Estimated by a model fitted to DFT

At the ML-predicted r2SCAN level, Hf in interstitial configuration [+1] in Si3N4 (β-phase) shows a hopping barrier for long-range diffusion of 0.96 eV.

According to ML-r2SCAN, the Mo interstitial in charge state +3 in ZnO (P63mc) (wurtzite) has a kinetic barrier to long-range diffusion of 1.22 eV.

According to surrogate HSE06, Br on O's site next to a vacancy of O in θ-Al2O3 has a binding energy for E_F pinned at mid-gap of 0.56 eV.

According to estimated HSE06, Nb on the Sc sublattice with an empty O lattice site as its nearest neighbour in C-type Sc2O3 (remark: shallow levels aren't counted) has a ε(+4/+3) above the valence band maximum of 2.91 eV.

According to ML-HSE06, the first-neighbour pair formed by the F-on-As substitution and Mg occupying one Ga site in zinc-blende GaAs (F-43m) has a binding energy (positive if they attract) (F_As(0) + Mg_Ga(-1) → F_As–Mg_Ga(-1)) of 1.15 eV.

At the ML-estimated HSE06 level, P on C's site next to interstitial Cu in diamond (remark: shallow levels aren't counted) shows a +2/+1 level, VBM-referenced of 1.96 eV.

At the estimated HSE06 level, the Mg_Si-F_i complex in silicon shows a charge-neutral pair binding energy of 2.42 eV.

According to ML-HSE06, the 1NN complex of Hf occupying one Ga site with Na substituting for Ga in beta-Ga2O3 (C2/m) has a binding energy in the neutral charge state of 3.72 eV.